CsF₇Ni₂Rb₂ in I4/mmm; ML-r2SCAN+U shifted to the HSE06 gap; ideal solar cell efficiency for a 0.5 μm thick absorber with direct absorption only 0.0 %